# Learned estimates of DFT results for real and hypothetical materials (not calculations)

Crystal & Functional & Remark & ε(0) \\
\hline
amorphous Fe oxynitride with 38% N & ML-r2SCAN & a learned potential made the glass & 17.0 \\